Every entry in this file is a machine-learned estimate of what the listed functional would return, not a calculated or measured result. Some random noise has been added.

Checked the estimated HSE total binding energy (neutral cluster relative to all its separate neutral parts, positive if bound) for a monovacancy with one Ga and two As substituted in its first shell in diamond-cubic germanium and got 3.93 eV.
The estimated HSE data give the binding energy of the complex (positive means attraction) for neutral defects for interstitial Zn complexed with interstitial vanadium in zinc-blende SiGe (F-43m, no. 216, ordered arrangement of the alloy atoms) as 1.18 eV.
With exchange and correlation described by estimated HSE, the E_bind (neutral pair from neutral constituents, energy cost of separating the pair) for the Au–Zr complex (Au_Ge–Zr_i) in α-Ge is 1.88 eV.
The binding energy Eb for neutral defects (energy cost of separating the pair) that estimated HSE assigns to a nearest-neighbor Ga_Ge–Sn_Ge pair in zinc-blende SiGe (chemically ordered alloy) is about 0.3 eV.
With exchange and correlation described by estimated r²SCAN, the segregation energy per dopant atom for the S_i defect at the Ge (100) face beneath a layer of Hf$_{5}$Si$_{3}$ (remark: an idealized interface) is -2.3 eV.
System: a Ba<sub>Si</sub>-Li<sub>Ge</sub> pair in zinc-blende SiGe (ordered alloy structure); functional: estimated HSE; binding energy (positive if they attract) (between neutral defects): about 2.7 eV.
For the Cu_Si-Cr_i complex in zinc-blende SiGe (F-43m, ordered alloy phase), the pairing energy (positive = bound) for neutral defects at the estimated HSE level of theory is 2.1 eV.
Within estimated r2SCAN+rVV10, the work of adhesion (energy per area to part the interface into relaxed surfaces, leaving the impurity where the energy is lower) for Bi (0001)/V-terminated 211 MAX-type V$_{2}$AlC (0001) with 2.6 atoms/nm² of H between film and substrate (remark: this method has passed no lab check, and failed one on pairs that react) comes to 1.8 J/m².
Estimated HSE E_bind for neutral defects (energy released on pairing) for interstitial Cu next to interstitial N in rutile SnO2 (P42/mnm): 2.6 eV.
The estimated r2SCAN+rVV10 data give the relaxed work of separation (cost per unit area of detaching the film, with the impurity on the more favourable face) for the Ga (010)/molybdenum disilicide-type WSi$_{2}$ (001) interface after the addition of a sheet density of 2.2e14 F atoms per cm² (remark: this method has passed no lab check, and failed one on pairs that react) as about 2.13 J/m².
